Machine-learning estimates, not calculations

[ML-predicted HSE06] monoclinic HfO2 (space group P21/c), one Y atom in place of a host Hf atom adjacent to the Li_i defect (remark: shallow levels aren't counted): thermodynamic charge transition level (0/-1) from the valence band = 5.58 eV
[ML-estimated HSE06] HfZrO4 (space group Pc), substitutional K on the Hf site as a nearest neighbour of one W atom in place of a host Hf atom, an ordered alloy (remark: shallow levels aren't counted): +2/+1 ionization level above the VBM = 0.77 eV
[ML-predicted HSE06] monoclinic ZrO2 (space group P21/c), nearest-neighbor pair of a vacant Zr site and a Mg_Zr substitution (remark: shallow levels aren't counted): position of the 0/-2 level above the VBM = 1.63 eV
[estimated HSE06] alpha-quartz GeO2 (space group P3121), substitutional F on the O site paired with C at a site normally held by O at nearest-neighbour distance (remark: shallow levels aren't counted): +4/+3 ionization level above the VBM = 0.18 eV
[ML-predicted HSE06] α-quartz SiO2, one Fe atom in place of a host Si atom with substitutional Al on the Si site as its nearest neighbour (remark: shallow levels aren't counted): +1/0 ionization level above the VBM = 0.51 eV
[estimated HSE06] cubic Y2O3, O monovacancy and the Ta_Y substitutional defect side by side (remark: shallow levels aren't counted): ε(0/-1) referenced to the valence band edge = 5.16 eV
[surrogate HSE06] zinc-blende GaP, one Ag atom in place of a host Ga atom as a nearest neighbour of Ge occupying one Ga site (remark: shallow levels aren't counted): thermodynamic charge transition level (+1/0) from the valence band = 0.03 eV
[ML-predicted HSE06] wurtzite GaN, P on the Ga site beside a C atom occupying a Ga site (remark: shallow levels aren't counted): transition level above valence band (+3/+1) = 2.26 eV